Estimates, from a fitted model

# ML-estimated bandgap [electron volts]; ML-estimated coefficient of linear thermal expansion [10⁻⁶/K]; ML-estimated melting point [K]
Tb2ZnSe3.99Cl0.01: 1.87 9.4 1600
KP3(TeO6)2: 4.47 18.2 1000
potassium lanthanum lutetium sulfide K2LaLuS4: 3.82 15.5 1800
potassium cobalt antimonide KCoSb [F-43m]: 0.37 25.7 1000
I0.95Br0.05: 1.20 58.7 370
AgAlZr0.09Hf0.91S4: 2.05 8.0 1400
sodium yttrium thallium iodide NaYTl2I6: 2.88 30.2 780
calcium cadmium telluride Ca3CdTe4: 2.36 15.7 1500